Q: What does ML-r²SCAN give for Ag1 Al2 Y6 (space group #71)?
A: The energy of formation is -0.26 eV per atom.

Task: estimate the ML-r²SCAN result for Au3 Br1 Rb4 (space group #123).
Answer: energy of formation -0.70 eV per atom

Task: estimate the ML-r²SCAN result for Ca5 F6 Ni1 O6 W1 (space group #1).
Answer: energy of formation -3.31 eV per atom

Q: What does ML-r²SCAN give for Au1 Ca6 In2 (space group #136)?
A: The energy of formation is -0.49 eV per atom.

Task: estimate the ML-r2SCAN+rVV10 result for H7 Li2 Rb1 Zn2 (space group #139).
Answer: energy of formation -0.22 eV per atom

Q: What does ML-r2SCAN+rVV10 give for Ba1 In2 O4 (space group #62)?
A: The energy of formation is -2.24 eV per atom.

Q: What does ML-r2SCAN0 give for Ag16 Al7 B8 Fe1 O32 (space group #1)?
A: The energy of formation is -1.85 eV per atom.

Task: estimate the ML-r²SCAN result for Mg3MnTa3As8 (space group R-3m).
Answer: energy of formation -0.54 eV per atom

Task: estimate the ML-r²SCAN result for Ga4 Ti5 Zn1 (space group #123).
Answer: energy of formation -0.46 eV per atom

Task: estimate the ML-r2SCAN+rVV10 result for Ag5 Ga1 Te4 (space group #111).
Answer: energy of formation -0.09 eV per atom

Q: What does ML-r²SCAN give for O38 Si4 Sn4 Sr11 Zn11 (space group #119)?
A: The energy of formation is -2.46 eV per atom.

Q: What does ML-r²SCAN give for In6 Pt5 (space group #71)?
A: The energy of formation is -0.53 eV per atom.